Estimates, from a fitted model

Columns: ML-estimated band gap [electron-volts]; ML-estimated T_m [K]; ML-estimated volume per atom [Å³]; ML-estimated Debye temperature [K]; ML-estimated enthalpy of formation ΔH_f [eV/atom]
Y0.1Ti0.9O2 3.22 1900 10.94 620 -3.33
RbSiBiSe4 1.58 940 30.0 160 -0.72
Li2CaGeTe4 1.10 1100 28.4 180 -0.91
TlAgS2 1.31 880 25.0 170 -0.19
Er4N3O4 2.29 2100 12.88 390 -2.79
Ge0.8Sn0.2S 1.45 850 21.7 250 -0.39
Fe2S3O8 3.24 840 13.35 360 -1.42
Tb4Ti(SO)4 0.97 1900 17.37 340 -3.03